Q: What does ML-r2SCAN+rVV10 give for Nb₃Pt(100) on an AgCuS(010) substrate (remark: this method failed a lab check)?
A: The work of separation is 2.95 J/m².

Task: estimate the ML-r2SCAN+rVV10 result for the IrTe₂/1L SnO junction.
Answer: unrelaxed work of separation 0.32 J/m²